Formula & Space group & Method & Estimated electronic band gap [eV] \\
\hline
BeGa2Si2O8 & I41/acd & ML-HSE06 hybrid DFT & 6.29 \\